Surrogate-model predictions

Q: What does estimated r2SCAN+rVV10 give for P6/mmm TiB2(0001) on P42/mnm CoF2(100) (remark: this method failed a lab check: work of separation)?
A: The work of separation (WoS) is 3.5 J m-2.

Q: What does estimated r2SCAN+rVV10 give for AlTi4N3(0001)/ScSi(111)?
A: The work of separation (WoS) is 3.5 J m-2.

Q: What does estimated r2SCAN+rVV10 give for Ti3AlC(100)/Ti2AlC(0001)?
A: The work of separation (WoS) is 4 J m-2.

Task: estimate the estimated r2SCAN+rVV10 result for Ni3C(01-12)/KBr(110) (remark: this method failed a lab check: work of separation).
Answer: work of separation (WoS) 0.8 J m-2

Task: estimate the estimated r2SCAN+rVV10 result for IrSi(010)/Rh(110).
Answer: work of separation (WoS) 4.3 J m-2

Q: What does estimated r2SCAN+rVV10 give for Mn2Au(001)/Mo5Si3(100)?
A: The work of separation (WoS) is 4.3 J m-2.

Task: estimate the estimated r2SCAN+rVV10 result for NbAu2(10-10)/BaZnOS(010) (remark: this method failed a lab check: work of separation).
Answer: work of separation (WoS) 1.4 J m-2

Q: What does estimated r2SCAN+rVV10 give for Ru4Si3(010)/BiO2(100) (remark: this method failed a lab check: work of separation)?
A: The work of separation (WoS) is 1.2 J m-2.